Q: What does ML-r2SCAN+rVV10 give for C15H8BrFO2 (P-1, No. 2)?
A: The mean electron mass is 6.2 m_e.

Task: estimate the ML-HSE06 with spin-orbit coupling where it matters, over all directions result for Hf2Ni2AlBi (I-42d, No. 122).
Answer: mean electron mass 0.54 m_e

Q: What does ML-DFT-r2SCAN give for Li2NiO2 (Cmc21, No. 36)?
A: The mean electron mass is 2.35 m_e.

Task: estimate the ML-r2SCAN+rVV10 result for C6H9BrCl2O6P2 (P-1, No. 2).
Answer: mean electron mass 7.5 m_e